Estimated by a model fitted to DFT

surrogate HSE06 predicts that C on O's site next to interstitial Li in alpha-quartz SiO2 (remark: shallow levels aren't counted) has a ε(+1/0) measured down from the conduction band edge of 4.5 eV. surrogate HSE06 gives interstitial Co next to interstitial H in diamond cubic Si an energy released by the reaction Co_i(+1) + H_i(-1) → Co_i–H_i(0) of 1.27 eV. ML-HSE06 predicts that the Fe_B-S_N complex in h-BN (P63/mmc) has an energy gain upon Fe_B(-1) + S_N(+1) → Fe_B–S_N(0) of 2.14 eV. surrogate HSE06 gives Ba on Hf's site next to Ni on Hf's site in monoclinic HfO2 (remark: shallow levels aren't counted) a ε(+1/0) − E_V of 0.59 eV. ML-HSE06 gives the Sc_Ga-C_i complex in wurtzite GaN (remark: shallow levels aren't counted) a +2/+1 level relative to the VBM of 1.13 eV. ML-predicted HSE06 gives a Sr_Ga substitution paired with a Li_i interstitial in β-Ga2O3 a fixed-charge binding energy (q = 0) of 0.6 eV. estimated HSE06 gives the Lu_Zn-Mg_Zn complex in wurtzite ZnO a complex binding energy with E_F at the valence band's top of 0.01 eV. ML-estimated HSE06 predicts that a single Mo atom replacing Al and the Nb-on-Al substitution on neighbouring sites in α-Al2O3 (R-3c) has a pair binding energy at total charge +1 of 0.71 eV. ML-HSE06 gives Ga in place of one Zr atom next to In replacing a Zr atom in monoclinic ZrO2 (P21/c) a fixed-charge binding energy for Ga_Zr(+1) + In_Zr(0) → Ga_Zr–In_Zr(+1) of 1.3 eV. ML-HSE06 predicts that Mo on Al's site next to interstitial Cu in rhombohedral LaAlO3 (remark: shallow levels aren't counted) has a ε(+4/+3) referenced to the valence band edge of 2.21 eV. estimated r2SCAN predicts that Ta(In) diffusing via V(In) carrying total charge -3 in bixbyite In2O3 has a kinetic barrier to long-range diffusion of 2.85 eV. ML-predicted HSE06 predicts that the Be interstitial with charge +2 in ZrSiO4 (zircon-type) has a hopping barrier for long-range diffusion of 0.39 eV.